{"compound": "Fe(110) on Sn-ended CaSnO3(010) (orthorhombic perovskite structure)", "method": "ML-r2SCAN+rVV10 with HSE06 band edges", "Schottky barrier to the conduction band [eV]": 1.05}
{"compound": "amorphous silicon-antimony-tellurium (35 at.% Si, 16 at.% Sb and 49 at.% Te)", "method": "ML-r2SCAN+rVV10", "remark": "a learned potential made the glass", "elastic modulus [GPa]": 24.1}
{"compound": "C10H8I2O2S2Ni", "space_group": "#2", "method": "ML-r2SCAN+rVV10", "electron effective mass [m₀]": 6.3}
{"compound": "Ag3SnAsSe2S4", "space_group": "I-42m", "system": "at 300 K", "method": "ML-r²SCAN", "isotope-pure lattice thermal conductivity (LTC) [W/m-K]": 0.35}
{"compound": "Ni3Sn2Ir4Te6", "space_group": "P-3m1", "method": "ML-r²SCAN", "remark": "without LO-TO splitting", "highest-frequency Γ mode without LO–TO splitting [1/cm]": 230}
{"compound": "Ag2GaAlTe4 (silver gallium aluminum telluride)", "space_group": "#82", "system": "N_{Te} center", "method": "ML-DD-RSH-CAM", "remark": "further charges may be stable", "trap level Et − Ev (−1/0) [eV]": 0.02}
{"compound": "K2PdCl2F4", "space_group": "I4/mmm", "method": "ML-r²SCAN", "remark": "without LO-TO splitting", "highest-frequency Γ mode without LO–TO splitting [1/cm]": 572}
{"compound": "Fe-Ni-Ir-Pt compound Fe8Ni14IrPt", "space_group": "#2", "system": "iridium diffusion via vacancies, path: the easiest", "method": "ML-r2SCAN on a learned potential's paths", "activation energy for migration [eV]": 2.38}
{"compound": "amorphous Si27.6Ta4.9O67.5", "method": "ML-r²SCAN", "remark": "a learned potential made the glass", "predicted bandgap energy with band tails included [eV]": 4.47}
{"compound": "Ca2MgTaMn3O10", "space_group": "#4", "method": "ML-HSE", "predicted energy gap [eV]": 2.37}
{"compound": "Mg-Zn-Pd-Pt compound Mg2Zn2PdPt", "space_group": "#71", "system": "(011) surface plane", "method": "ML-RPBE", "adsorption energy of atomic hydrogen at the GGA-RPBE level [eV]": -0.12}
{"compound": "fcc aluminum (111)/β-BaO2H2 (001)", "method": "ML-r2SCAN+rVV10 with HSE06 band edges", "remark": "this method failed a lab check", "Schottky barrier to the conduction band [eV]": 2.57}